Rough figures, taken from calculations and perturbed at random.

System: Zn interstitial migration in rock-salt magnesium oxide (Fm-3m, cubic, charge state 0); functional: approximate HSE06; migration barrier in all three dimensions: about 0.92 eV.
Applied to C interstitial migration in zinc-blende gallium arsenide (F-43m, cubic, charge state 0, unpaired electrons: 2) (remark: The search reached its limit of time before it had tried every likely hop, so a lower path is likelier than usual; If the spin changes on the way, to 0 unpaired electrons, the barrier in r2SCAN could be as low as 0.86 eV; If the spin changes on the way, to 0 unpaired electrons, the barrier in HSE06 could be as low as 0.87 eV), approximate r2SCAN gives the migration barrier in all three dimensions as 0.88 eV.
The approximate r2SCAN value of the migration barrier in all three dimensions for diffusion of O-site F via O vacancies in bixbyite yttrium oxide (Ia-3, cubic, charge state +1) is about 2.25 eV.
The table lists the approximate r2SCAN [0 1 0] migration barrier for F migration by the interstitial mechanism in Ga2O3 (C2/m, β-phase, charge +1) (remark: The lowest form's or the saddle's largest moves, in the smaller cell and then in HSE06, add up to over 0.8 Å, so HSE06's value is less sure; At the highest saddle the closed shell isn't the lowest electronic state) as about 1.10 eV.
What does approximate r2SCAN give for the 2D migration barrier in the (0 0 1) plane of diffusion of Al-site Sn via Al vacancies in wurtzite aluminum nitride (P63mc, hexagonal, charge state -2)? about 2.24 eV.
Applied to diffusion of As-site S via As vacancies in ordered zinc-blende In0.5Ga0.5As (P-4m2, tetragonal, charge state +2) (remark: The search reached its limit of time before it had tried every likely hop, so a lower path is likelier than usual; The guest and the vacancy have formal charges of one sign, so they may repel, and be kept together only by the definition), approximate HSE06 gives the [0 1 0] migration barrier as 2.59 eV.
Note on vanadium interstitial migration in polar orthorhombic hafnium oxide (Pca21, orthorhombic, charge state +2, unpaired electrons: 3) (remark: r2SCAN's barrier changed by +0.32 eV from the smaller supercell to the larger, so it may not be converged in the cell's size): [0 0 1] migration barrier with approximate r2SCAN is about 3.14 eV.
Approximate r2SCAN migration barrier in all three dimensions for diffusion of O-site S via O vacancies in bixbyite yttrium oxide (Ia-3, cubic, charge state +2): 2.9 eV.
The 2D migration barrier in the (0 0 1) plane obtained with approximate r2SCAN for B migration by the interstitial mechanism in BeO (P63mc, wurtzite, charge -1) is 0.91 eV.
Result for diffusion of Pt-site In via Pt vacancies in fcc platinum (Fm-3m, cubic), approximate r2SCAN level, migration barrier in all three dimensions: 1.03 eV.
Question: For B interstitial migration in monoclinic zirconia (P21/c, monoclinic, charge state +3), what is the [0 0 1] migration barrier in approximate r2SCAN? Answer: about 0.5 eV.
Approximate r2SCAN | diffusion of Ti-site W via Ti vacancies in C54 titanium disilicide (Fddd, orthorhombic) (remark: In r2SCAN the search met a form with two or more host atoms on other elements' sites, 1.3 eV under the path's top) | migration barrier in all three dimensions | 5.43 eV
For the migration barrier in all three dimensions of Ti interstitial migration in zinc-blende boron arsenide (F-43m, cubic, charge state 0, unpaired electrons: 2), approximate r2SCAN yields 3.13 eV.
